Estimates, from a fitted model

PdAl₄ is known to have a room-temperature ML-estimated Debye temperature θ_D of 440 K.